Ca₃Zr₂ in P4/mbm, tetragonal was studied in ML-DFT (r2SCAN), where its interband ε2 at 1 eV equals 35.